Surrogate-model predictions for real and hypothetical materials:

potassium nickel chloride KNiCl3 (No. 148) by ML-r²SCAN+U and HSE06 => ε_inf 2.9